Surrogate-model predictions

compound	space group	system	method	remark	result
zinc-blende carborundum	-	Si_i-Co_Si associate	surrogate HSE	shallow levels aren't counted	(+/0) CTL above the VBM 2.1 eV
hafnium zirconate	Pc, monoclinic	Zr_Hf-Sr_Hf associate, ordered alloy phase	ML-HSE	shallow levels aren't counted	(0/2-) CTL above the VBM 1.21 eV